Rough figures, taken from calculations and perturbed at random

## alpha-alumina (R3̄c, No. 167), complex of a Cl substitutional on O and a C substitutional on Al
approximate hybrid DFT (HSE06) results
remark: C_Al–Cl_O(-3) has rearranged away from the named sites; C_Al–Cl_O can rearrange into a lower defect; the host may rearrange around C_Al(-3)
complex binding energy (C_{Al}³⁻ + Cl_{O}⁺ + e⁻ ⇌ (C_{Al}–Cl_{O})³⁻, energy cost of separating the pair): 5.3 eV

## monoclinic HfO2 (P21/c), Sn on Hf's site next to W on Hf's site
approximate hybrid DFT (HSE06) results
complex binding energy (Sn_{Hf}⁰ + W_{Hf}²⁺ ⇌ (Sn_{Hf}–W_{Hf})²⁺, energy cost of separating the pair): -0.21 eV

## diamond cubic Si (Fd-3m), Bi on Si's site next to Sb on Si's site
approximate hybrid DFT (HSE06) results
complex binding energy (neutral pair from neutral constituents, energy cost of separating the pair): 0.05 eV

## wurtzite GaN (P63mc), C on N's site next to Ge on Ga's site
approximate hybrid DFT (HSE06) results
complex binding energy (neutral pair from neutral constituents, energy cost of separating the pair): 3.54 eV